the Pt2Ge/AlN (0001) metal-semiconductor junction was studied in ML-r²SCAN with HSE06 band edges (remark: this method failed a lab check), where its electron barrier height equals 3.07 eV. NbN on ZnO(0001) was studied in ML-r²SCAN with HSE06 band edges (remark: this method failed a lab check), where its electron barrier height equals -0.31 eV. Within ML-r²SCAN with HSE06 band edges, the ErAu/Si (111) metal-semiconductor junction (remark: this method failed a lab check; 4f levels left out) is found to have an electron barrier height of 0.29 eV. the NbIr3/GaN (000-1) metal-semiconductor junction was studied in ML-r²SCAN with HSE06 band edges (remark: this method failed a lab check), where its electron barrier height equals 1.32 eV. the IrSi/GaN (0001) metal-semiconductor junction was studied in ML-r²SCAN with HSE06 band edges (remark: this method failed a lab check), where its electron barrier height equals 1.00 eV. the TiSb/O-terminated diamond (100) metal-semiconductor junction was studied in ML-r²SCAN with HSE06 band edges (remark: this method failed a lab check), where its electron barrier height equals 2.71 eV. Within ML-r²SCAN with HSE06 band edges, the Pt5Ga3/GaN (10-10) metal-semiconductor junction (remark: this method failed a lab check) is found to have an electron barrier height of 1.14 eV. Mo2N on AlGaN2(0001) was studied in ML-r²SCAN with HSE06 band edges (remark: this method failed a lab check), where its electron barrier height equals 1.81 eV. the IrSn/Si (100) metal-semiconductor junction, with interfacial Ti was studied in ML-r²SCAN with HSE06 band edges (remark: this method failed a lab check), where its electron barrier height equals 0.58 eV. Within ML-r²SCAN with HSE06 band edges, the YRh2/N-terminated diamond (110) metal-semiconductor junction (remark: this method failed a lab check) is found to have an electron barrier height of 2.81 eV. the ScPd/AlSb (110) metal-semiconductor junction was studied in ML-r²SCAN with HSE06 band edges (remark: this method failed a lab check), where its electron barrier height equals 0.77 eV. ErAu on CdZnTe2(001) was studied in ML-r²SCAN with HSE06 band edges (remark: this method failed a lab check; 4f levels left out), where its electron barrier height equals 0.33 eV. the V3Sn/6H-SiC (0001) metal-semiconductor junction was studied in ML-r²SCAN with HSE06 band edges (remark: this method failed a lab check), where its electron barrier height equals 0.65 eV. TiNi on GaN(10-10) was studied in ML-r²SCAN with HSE06 band edges (remark: this method failed a lab check), where its electron barrier height equals 0.59 eV. Within ML-r²SCAN with HSE06 band edges, the ErPt3/Ge (100) metal-semiconductor junction (remark: this method failed a lab check; 4f levels left out) is found to have an electron barrier height of 0.59 eV. Within ML-r²SCAN with HSE06 band edges, the CoGa/Ge (100) metal-semiconductor junction (remark: this method failed a lab check) is found to have an electron barrier height of 0.57 eV. Within ML-r²SCAN with HSE06 band edges, YIn on O-terminated diamond(111) (remark: this method failed a lab check) is found to have an electron barrier height of 4.45 eV. Within ML-r²SCAN with HSE06 band edges, the Ti5Sn3/ZnS (001) metal-semiconductor junction (remark: this method failed a lab check) is found to have an electron barrier height of 1.04 eV. Within ML-r²SCAN with HSE06 band edges, Zr2Ag on AlGaN2(10-10) (remark: this method failed a lab check) is found to have an electron barrier height of 1.42 eV. the ScCo/β-Ga2O3 (001) metal-semiconductor junction was studied in ML-r²SCAN with HSE06 band edges (remark: this method failed a lab check), where its electron barrier height equals -0.15 eV. the Zr3Co/ZnO (0001) metal-semiconductor junction was studied in ML-r²SCAN with HSE06 band edges (remark: this method failed a lab check), where its electron barrier height equals -0.34 eV. the Ho/ZnO (000-1) metal-semiconductor junction was studied in ML-r²SCAN with HSE06 band edges (remark: this method failed a lab check; 4f levels left out), where its electron barrier height equals -0.10 eV. Within ML-r²SCAN with HSE06 band edges, the V2AlC/N-terminated diamond (100) metal-semiconductor junction (remark: this method failed a lab check) is found to have an electron barrier height of 3.40 eV. Within ML-r²SCAN with HSE06 band edges, the Fe3Si/α-Ga2O3 (0001) metal-semiconductor junction (remark: this method failed a lab check) is found to have an electron barrier height of 0.70 eV.